Estimates, from a fitted model

For each compound: ML-estimated bandgap [electron volts]; ML-estimated melting point [K]; ML-estimated heat of formation [eV atom⁻¹]
Sr₀.₆₈Ca₀.₃₂CuO₂: 1.17 1635 -1.98
Gd₄I₆O₃: 4.09 1400 -2.54
NaSe₄SmSn: 1.81 1103 -1.24
K₃Y₀.₉₉Ce₀.₀₁As₂O₈ (P2₁/m, #11): 5.44 1491 -2.35
Al₀.₅In₀.₅N: 2.86 2085 -0.83
Ba₀.₁Pb₀.₉S: 0.93 1265 -0.67
CoFSSr: 1.16 1429 -2.23
CdLi₂S₄Zr (Pmn2₁, #31): 3.02 1292 -1.40